Note: every value here is a machine-learned estimate of the named method's result; none was calculated or measured. Some random noise has been added.

System: an interface between Zn and Si(110) containing the C-on-Si substitution (remark: an idealized interface); functional: ML-DFT (r2SCAN); interface segregation energy: -0.5 eV.
Here the E_b (> 0 is attractive) for neutral pair from neutral constituents for interstitial Au next to interstitial Nb in bixbyite In2O3 (Ia-3) is given by ML-hybrid DFT (HSE06) as 1.1 eV.
The ML-hybrid DFT (HSE06) number for the binding energy (positive if they attract) (between neutral defects) of Se replacing O neighboring the Fe interstitial in ordered Hf0.5Zr0.5O2 (Pc, alloy in an ordered configuration) is 0.6 eV.
For a defect pair of Sr at the B position and Li at the B position (SrB–LiB) in cubic boron nitride (F-43m), the E_bind for neutral defects (positive means attraction) expected from ML-hybrid DFT (HSE06) is about 0.86 eV.
The ML-hybrid DFT (HSE06) number for the binding energy of the complex for neutral defects (positive if bound) of hafnium-site cobalt paired with the hafnium vacancy in ferroelectric orthorhombic HfO2 is 0.1 eV.
What does ML-DFT (r2SCAN) give for the relaxed separation energy per unit area of W(110) bonded to LaAlO3(10-14) with C at 1/4 monolayer coverage in between (remark: not checked against measurements)? 1.6 J m-2.
Our ML-r²SCAN+rVV10 estimate of the impurity-modified work of separation for the K(110)/MoC(10-11) stack with H at a coverage of 0.67 ML between the layers (remark: this method has passed no lab check, and failed one on pairs that react) is about 0.9 J m-2.
[ML-DFT (r2SCAN)] The interfacial segregation energy (energy at the preferred interface site, taking the semiconductor interior as zero) for substitutional Al at the boundary between Ge(110) and a film of Ca2In (remark: an idealized interface) is -0.68 eV.
Entry for a Li–Se defect pair (Li_{i}–Se_{N}) in beta-N4Si3: ML-hybrid DFT (HSE06) association energy (neutral defects, positive means attraction) = about -0.03 eV.
For one C atom in an interstitial position placed at the TiSb (relaxed from COD 1531830)-on-SiGe(001) interface (remark: an idealized interface), the solute segregation energy (energy with the dopant at its preferred interface site less that with it in the semiconductor) expected from ML-DFT (r2SCAN) is -3.51 eV.
Using ML-hybrid DFT (HSE06), we find that the interstitial trapping energy (energy before capture minus energy after, neutral charge states throughout) for the defect in Si (silicon) made by adding the Hf interstitial to a monovacancy with three Bi substituted in its first shell is 1.57 eV.
